Surrogate-model predictions

| Formula | System | Theory | Result |
|---|---|---|---|
| hexagonal GaN | Li at a site normally held by Ga and the Y_Ga substitutional defect side by side | surrogate HSE06 | binding energy (positive if they attract) (Li_Ga(-2) + Y_Ga(0) → Li_Ga–Y_Ga(-2)) 0.16 eV |
| ferroelectric orthorhombic HfO2 | O vacancy and Ni at an interstitial site on neighbouring sites | ML-estimated HSE06 | neutral-state association energy 1.05 eV |